# Predictions of a model fitted to DFT for materials that may not exist (not calculations)

| Compound | Space group | Case | Functional | Remark | Result |
|---|---|---|---|---|---|
| ZnO(000-1) with a Ti3Cu4 overlayer | - | - | ML-r²SCAN with HSE06 band edges | this method failed a lab check | hole injection barrier 2.5 eV |
| Sr4SbPO | I4mm | - | ML-r²SCAN+rVV10 and r²SCAN | - | binding energy E_pol of a hole polaron 49 meV |
| Ca2Ge(OH)6 | R-3 | - | ML-r²SCAN+rVV10 | - | splitting of the top two valence bands 0.01 eV |
| Ba3SrCa2Ag6P6 | P-3m1 | at 300 K | ML-r2SCAN meta-GGA | - | κph 1.6 W/m-K |
| ZnMo3Se3 | P63/m, No. 176 | - | ML-r²SCAN+rVV10 | - | interband imaginary permittivity ε″ at 1.25 eV 2.6 |
| K5Rb2Li3Zr5Se15 | P-4m2 | - | ML-r²SCAN+rVV10 shifted to the HSE06 gap | - | index of refraction n for 589 nm light 2.8 |
| Rb2TiW3O12 | C2, No. 5 | - | ML-r2SCAN meta-GGA | - | electronic band gap at the r2SCAN level without SOC 3.2 eV |
| Ti6Al6V15Ga9Pd4 | Pmmm, No. 47 | - | ML-r2SCAN meta-GGA | - | Pugh's ratio B/G 1.8 |
| TaAu9In2 | P4/mmm | - | ML-r2SCAN meta-GGA | - | interband imaginary permittivity ε″ at 0.75 eV 67 |
| CoCrGeO6 | P42nm, No. 102 | - | ML-r²SCAN+U | - | Pugh's ratio B/G 1.9 |
| SrTa3Al2 | C2/m, No. 12 | - | ML-r2SCAN meta-GGA | - | elastic stiffness constant C13 43 GPa |
| Ag2SeCl2F4 | I4/mmm | - | ML-r²SCAN+SOC | - | k-linear conduction-band spin-splitting coefficient 0.000 eV Å |